Approximate values from a learned model for possibly hypothetical materials.

(111) Ca₂LuInSe₄ surface [Cmmm]; ML-r²SCAN; surface energy 0.44 J/m2
AlGaP (Al content 81.25%)/ZnSSe (Se content 18.75%) heterojunction on AlP(001); ML-HSE06 with spin–orbit coupling (remark: this method failed a lab check); hole barrier from the first layer into the second 0.48 eV
(112̄2) germanium dioxide surface [P6₂22]; ML-r²SCAN; surface energy 1.04 J/m2
YZn₂MoO₆ [C2/m], O-on-Zn antisite (OZn); ML-DD-RSH-CAM (remark: further charges may be stable); transition level above valence band (+1/0) 1.46 eV
glassy 63MgO–37HfO₂ (mol%); ML-r²SCAN (remark: a learned potential made the glass); static dielectric constant 14.4
crystalline WBe on amorphous ZrO2; ML-r²SCAN (remark: a learned potential made the glass); unrelaxed work of separation 3.26 J/m²
film of amorphous Al₀.₈Lu₀.₂Te₀.₃₃N₀.₇₈ on GaN; ML-r²SCAN with hybrid band edges (remark: a learned potential made the glass; this method failed a lab check); electron barrier 0.95 eV
C₁₅H₁₈O₄S [P1̄]; ML-HSE; electronic permittivity 2.70
Mg₂TlIn₅Si₂As₂H₈ [P4̄2₁m]; ML-G0W0 with spin-orbit coupling; predicted band gap 0.97 eV
NdU₂TaB₆C₂ [Immm]; ML-r²SCAN; phonon-limited resistivity at 300 K 53 μΩ cm
Ba₃Ga₂Ge₄O₁₄ [P321], at 300 kelvin; ML-r²SCAN; isotopically pure lattice thermal conductivity 3.8 W/(m K)
Rb10Te4Se [I4/m]; ML-HSE; predicted band gap 2.63 eV
Li2CrTaO4 [C2/m]; ML-r²SCAN+U (remark: without LO-TO splitting); highest zone-center phonon frequency 665 cm-1
XeF₃(010) [P2₁/c] on ZrO₂(110) [Pca2₁]; ML-r²SCAN+rVV10 with HSE06 band edges; valence offset (film less substrate) -0.71 eV
ZnCdSe (Zn content 56.25%)/In₀.₅Al₀.₂₅Ga₀.₂₅As₀.₃₁₂₅P₀.₆₈₇₅ heterojunction on In₀.₄₃₇₅Ga₀.₅₆₂₅As(001); ML-HSE06 with spin–orbit coupling (remark: this method failed a lab check); hole barrier from the first layer into the second -0.49 eV
(112) Zr₄PtAl₄ surface [C2/m]; ML-r²SCAN; work function 4.19 eV
K₄Hf₆Al₅Si₄ [P3̄m1]; ML-r²SCAN (remark: without LO-TO splitting); highest zone-center phonon frequency 402 cm-1
La₂GeI₂(0001) [R3̄m]/NiBr₂(0001) [R3̄m] stack; ML-r²SCAN+rVV10 (remark: this method failed a lab check); work of separation 0.18 J/m²
Li₂Ca₃Ni₅Sb₂O₁₅ [C2/c]; ML-r²SCAN+U; mean electron effective mass 5.1 m_e
Ti₁₃C₁₂ [R3̄]; ML-r²SCAN; bulk modulus 243 GPa
(110) ScPd₅Sb surface [P4/mmm]; ML-r²SCAN; surface energy 1.46 J/m2
Sc2Nb2VIn [P4/mmm]; ML-r²SCAN; bulk modulus 95 GPa
Cu2ZnSiS4 [I-42m], Ag on Zn's site; ML-HSE (remark: further charges may be stable); transition level above valence band (0/-1) 0.24 eV
(010) Ag₂Fe(SO₄)₂·2H₂O surface [P2₁/c], from the bulk band edges; ML-HSE; ionization energy 6.26 eV